Estimates, from a fitted model

Columns: ML-estimated band-gap energy [eV]; ML-estimated thermal conductivity [W/(m K)]; ML-estimated melting point T_m [kelvin]
KGdSe2: 3.10 2.30 1700
InK3Na6Sb4: 0.95 0.96 970
Zn2LiB3O7: 4.47 3.39 1300
Mo7Sn2Sm2O28: 3.16 1.92 1300
Te2Bi2O: 0.34 0.83 900
LaCo3O5: 1.06 3.09 1700
Fe0.01Ba1.99Zn0.2B2S5.2: 2.94 1.08 1200
DyMn0.6Fe0.4O3: 1.26 2.56 1900
Ru0.95Os0.05In3: 0.21 2.94 1200
Tb2SiSe5: 1.74 1.04 1500
In2FeS3.33O0.67: 1.37 2.00 1300
Ag3FeIn6Te6Se6: 0.88 0.85 1000
Cu1.93Zn0.931Mg0.049Si1.03Se4: 2.26 1.79 1200
Al1.9Cr0.1O3: 5.23 12.3 2200
TlSrSb3S6: 1.68 0.64 900
Cr5KO8: 2.53 5.3 2200
AlSb3: 0.51 12.2 820
Li0.99Ag0.01ZnP: 2.06 6.7 1400
CaMg0.3Zn1.7N2: 2.07 4.64 1600
Cu2CdGeS1.72Se2.28: 1.63 1.64 1100
ScNaK2I6: 2.79 0.59 820
Ga0.05In1.95Te3: 1.05 0.83 940
As4CrMn3Na3: 0.58 3.42 1200
TlLiO2: 2.40 3.91 1300